Crystal & Symmetry & System & Method & Remark & Result \\
\hline
Hf$_5$TaRh$_4$ & No. 123 & - & ML-r2SCAN meta-GGA & - & bulk modulus 179 GPa \\
a-Ta$_{0.8}$Tb$_{0.2}$O$_{2.3}$/MoS$_2$ monolayer interface & - & - & ML-r2SCAN with hybrid band edges & a learned potential made the glass; this method failed a lab check; 4f levels left out & electron barrier 1.47 eV \\
ordered SrZr$_{0.25}$Ti$_{0.75}$O$_3$ & No. 107 & - & ML-r2SCANh & - & electronic permittivity 4.84 \\
junction between GaAs and Al$_{0.4375}$Ga$_{0.5625}$As$_{0.75}$Sb$_{0.25}$ on a (001) AlAs$_{0.6875}$Sb$_{0.3125}$ substrate & - & - & ML-HSE06 with spin–orbit coupling & this method failed a lab check & electron barrier from the first layer into the second 0.48 eV \\
Hg$_2$Ge$_2$Au$_4$Se$_2$S$_3$O$_3$ & No. 149 & - & ML-r2SCAN meta-GGA & - & shear modulus 9.1 GPa \\
Pnma Sr2Si(001) on Fm-3m CaS(100) & - & - & ML-r2SCAN+rVV10 with HSE06 band edges & - & valence offset (film less substrate) 2.70 eV \\
Sr$_4$InBi & No. 59 & (021) surface plane & ML-r2SCAN+rVV10 & - & surface energy 0.60 J/m2 \\
SrTaO3Cl & Pnma & (101) surface, from the bulk band edges & ML-HSE06 hybrid DFT & - & ionization energy 8.26 eV \\
a-Al$_{0.9}$Ge$_{0.1}$O$_{1.13}$N$_{0.28}$/GaN interface & - & - & ML-r2SCAN with hybrid band edges & a learned potential made the glass; this method failed a lab check & electron barrier 1.96 eV \\
Mg$_2$ScInAu$_2$Se$_6$ & No. 33 & - & ML-r2SCAN and r2SCAN+rVV10 & - & electronic permittivity 6.80 \\
MgAl2SnP4 & R3 & - & ML-r2SCAN and r2SCAN+rVV10 & - & static permittivity 10.2 \\
Ti$_3$AlC$_2$ (0001) on top of KYS$_2$ (0001) & - & - & ML-r2SCAN+rVV10 with HSE06 band edges & this method failed a lab check & electron barrier 2.96 eV \\
BaMg$_2$(GaO$_3$)$_2$ & No. 2 & - & ML-r2SCAN meta-GGA & - & static permittivity 10.1 \\
Rh$_2$S$_3$ (100) with a TlAgTe (100) overlayer & - & - & ML-r2SCAN+rVV10 & this method failed a lab check & work of separation 0.85 J/m² \\
Ca$_2$Pt$_3$O$_8$ & No. 186 & - & ML-r2SCAN+U & - & mean electron mass 2.54 m_e \\
CsAu (110) with a BeF$_2$ (10$\bar{1}$0) overlayer & - & - & ML-r2SCAN+rVV10 & this method failed a lab check & work of separation 0.80 J/m² \\
CaPtAl5 & P4/mmm & - & ML-r2SCAN meta-GGA & - & plasma frequency 5.10 eV \\
YZn$_3$/GaN (0001) interface & - & - & ML-r2SCAN meta-GGA & - & interface energy 0.81 J/m² \\
a-SiTiO$_4$/InGaAs$_2$ interface & - & - & ML-r2SCAN with hybrid band edges & a learned potential made the glass; this method failed a lab check & electron barrier 2.30 eV \\
a-La$_{62}$Se$_{27}$As$_{11}$ & - & - & ML-r2SCAN with HSE06's shift & a learned potential made the glass; this method failed a lab check & predicted Tauc gap 2.39 eV \\
Sr$_3$(BO$_3$)P & No. 194 & O$_\text{P}$ & ML-HSE06 hybrid DFT & further charges may be stable & transition level above valence band (0/-1) 2.54 eV \\
LaO$_2$ & No. 62 & - & ML-r2SCAN meta-GGA & - & energy of formation -3.05 eV/atom \\
junction between β-(In$_{0.25}$Ga$_{0.75}$)$_2$O$_3$ and β-Al$_{0.75}$In$_{0.25}$GaO$_3$ on a (001) β-Ga$_2$O$_3$ substrate & - & - & an ML model of a dielectric-dependent hybrid with spin–orbit coupling & this method failed a lab check & hole barrier from the first layer into the second 0.15 eV \\
YScO$_2$(O$_2$) & No. 8 & N$_\text{O}$ & ML-DD-RSH-CAM & further charges may be stable & transition level above valence band (0/-1) 3.70 eV \\
SnNb$_2$O$_5$ & No. 174 & - & ML-DFT (PBEsol) & - & shear modulus 35.6 GPa \\
Ca$_3$In(CN)$_3$ & No. 15 & V$_\text{C}$ & ML-r2SCAN with HSE06 band edges & further charges may be stable & transition level above valence band (+1/0) 0.56 eV \\
BaSmLiS3 & Cmcm & - & ML-HSE06 hybrid DFT & - & electronic permittivity 4.91 \\
GeSe$_2$ in bilayer form & - & - & ML-r2SCAN+rVV10 & this method failed a lab check & work of separation 0.262 J/m² \\
junction between GaAsSb (75% Sb) and In$_{0.1875}$Al$_{0.3125}$Ga$_{0.5}$As on a (001) GaAs substrate & - & - & ML-HSE06 with spin–orbit coupling & this method failed a lab check & hole barrier from the first layer into the second 1.03 eV \\
Ca6MgAu2 & Immm & neutral Ca vacancy, Ca-rich & ML-r2SCAN meta-GGA & - & defect formation energy 1.21 eV \\
MgBe$_3$S$_4$ & No. 6 & - & ML-HSE06 hybrid DFT & - & electronic permittivity 4.57 \\
CaFe$_4$O$_6$ & No. 63 & for T = 300 K & ML-r2SCAN+U & - & isotopically pure lattice thermal conductivity 5.3 W/(m K) \\